ML-r²SCAN+rVV10 with HSE06 band edges predicts that lithium iodide (110) [Fm3̄m] covered by dicalcium silicate (100) [Pnma] has a valence offset (film less substrate) of -1.5 eV. ML-r²SCAN+rVV10 with HSE06 band edges predicts that Fm-3m Li3Sb(110) on Fm-3m MgO(100) has a valence offset (film less substrate) of 3.6 eV. ML-r²SCAN+rVV10 with HSE06 band edges predicts that rubidium bromide (100) [Fm3̄m] covered by palladium sulfide (101) [P4₂/m] has a valence offset (film less substrate) of 1.6 eV. ML-r²SCAN+rVV10 with HSE06 band edges gives La₄Ti₃O₁₂ (101̄4) [R3̄] covered by argon (110) [Fm3̄m] a valence offset (film less substrate) of -4.9 eV. ML-r²SCAN+rVV10 with HSE06 band edges gives lanthanum oxysulfide (0001) [P3̄m1] covered by bismuth selenide (0001) [R3̄m] a valence offset (film less substrate) of -0.1 eV. ML-r²SCAN+rVV10 with HSE06 band edges gives strontium molybdate (001) [I4₁/a] covered by cadmium telluride (110) [F4̄3m] a valence offset (film less substrate) of 3.0 eV. ML-r²SCAN+rVV10 with HSE06 band edges predicts that Pnma SrZnO2(001) on F-43m GaSb(110) has a valence offset (film less substrate) of -3.1 eV. ML-r²SCAN+rVV10 with HSE06 band edges gives XeIF₇ (001) [I4/m] covered by neodymium aluminate (011̄2) [R3̄c] (remark: 4f levels left out) a valence offset (film less substrate) of 2.4 eV. ML-r²SCAN+rVV10 with HSE06 band edges predicts that boron suboxide (101̄1) [R3̄m] covered by platinum(II) sulfide (101) [P4₂/mmc], coincidence cell 2 has a valence offset (film less substrate) of 0.4 eV. ML-r²SCAN+rVV10 with HSE06 band edges predicts that zinc silicon nitride (010) [Pna2₁] covered by molybdenum diselenide (0001) [P6₃/mmc] has a valence offset (film less substrate) of 1.7 eV. ML-r²SCAN+rVV10 with HSE06 band edges predicts that Fm-3m KBr(100) on I-42d CuInSe2(110) has a valence offset (film less substrate) of -2.3 eV. ML-r²SCAN+rVV10 with HSE06 band edges gives strontium stannate (001) [Pnma] covered by boron nitride (110) [F4̄3m] a valence offset (film less substrate) of 1.7 eV. ML-r²SCAN+rVV10 with HSE06 band edges predicts that cesium oxide (0001) [R3̄m] covered by tantalum(V) nitride (110) [Cmcm] has a valence offset (film less substrate) of -1.7 eV. ML-r²SCAN+rVV10 with HSE06 band edges predicts that strontium fluoride (111) [Fm3̄m] covered by indium antimonide (100) [F4̄3m] has a valence offset (film less substrate) of 5.9 eV. ML-r²SCAN+rVV10 with HSE06 band edges predicts that barium telluride (100) [Pbcm] covered by lithium fluoride (100) [Fm3̄m] has a valence offset (film less substrate) of -5.1 eV. ML-r²SCAN+rVV10 with HSE06 band edges predicts that gadolinium vanadate (110) [I4₁/amd] covered by germanium nitride (101̄0) [P31c] (remark: 4f levels left out) has a valence offset (film less substrate) of 2.4 eV. ML-r²SCAN+rVV10 with HSE06 band edges gives Fm-3m HfO2(110) on C2/m As2Te3(001), fit 2 a valence offset (film less substrate) of -2.5 eV. ML-r²SCAN+rVV10 with HSE06 band edges predicts that InGaN₂ (010) [Pmc2₁] [wurtzite (10-10)] covered by Ga₂AsP (112) [P4̄m2] [zincblende (110)] has a valence offset (film less substrate) of 1.1 eV. ML-r²SCAN+rVV10 with HSE06 band edges gives VBO₄ (110) [I4₁/amd] covered by BaCu₂Se₂ (100) [Pnma], coincidence cell 2 a valence offset (film less substrate) of 2.5 eV. ML-r²SCAN+rVV10 with HSE06 band edges predicts that Si₃Ge (112) [P4̄m2] [diamond structure (110)] covered by zinc tungstate (111) [P2/c] has a valence offset (film less substrate) of -3.5 eV. ML-r²SCAN+rVV10 with HSE06 band edges predicts that Lu₂WO₆ (101) [P2/c] covered by zirconium triselenide (001) [P2₁/m], coincidence cell 2 has a valence offset (film less substrate) of 1.8 eV. ML-r²SCAN+rVV10 with HSE06 band edges predicts that Ba₂ZrO₄ (110) [I4/mmm] covered by lanthanum oxybromide (001) [P4/nmm] has a valence offset (film less substrate) of -1.3 eV. ML-r²SCAN+rVV10 with HSE06 band edges predicts that I4/mmm Bi2O2Se(103) on Cm AlGa3N4(010) [wurtzite (11-20)] has a valence offset (film less substrate) of 0.8 eV. ML-r²SCAN+rVV10 with HSE06 band edges predicts that I4/mmm BaO2(001) on P63mc ZnO(0001)A has a valence offset (film less substrate) of 0.4 eV. ML-r²SCAN+rVV10 with HSE06 band edges predicts that ruthenium diantimonide (010) [Pnnm] covered by lanthanum oxyfluoride (101) [P4/nmm] has a valence offset (film less substrate) of -2.5 eV. ML-r²SCAN+rVV10 with HSE06 band edges gives ScAlN₂ (100) [Pmc2₁] [wurtzite (11-20)] covered by Zr₃GeO₈ (001) [I4̄2m] a valence offset (film less substrate) of -2.0 eV. ML-r²SCAN+rVV10 with HSE06 band edges predicts that silicon (111) [Fd3̄m] covered by RbYS₂ (101̄4) [R3̄m] has a valence offset (film less substrate) of -2.1 eV. ML-r²SCAN+rVV10 with HSE06 band edges gives indium monoselenide (0001) [R3m] covered by dicalcium germanide (001) [Pnma] a valence offset (film less substrate) of 1.2 eV. ML-r²SCAN+rVV10 with HSE06 band edges gives boron nitride (0001) [P6₃/mmc] covered by lithium cobalt oxide (101̄4) [R3̄m] a valence offset (film less substrate) of 0.5 eV. ML-r²SCAN+rVV10 with HSE06 band edges gives lanthanum copper oxysulfide (101) [P4/nmm] covered by carbon (100) [Fd3̄m] a valence offset (film less substrate) of -0.3 eV. ML-r²SCAN+rVV10 with HSE06 band edges gives TiPtGe (100) [F4̄3m] covered by Ge₂ON₂ (110) [Cmc2₁] a valence offset (film less substrate) of -2.5 eV. ML-r²SCAN+rVV10 with HSE06 band edges gives cesium hexachloroplumbate(IV) (111) [Fm3̄m] covered by Bi₂Te₂Se (0001) [R3̄m] a valence offset (film less substrate) of 2.1 eV.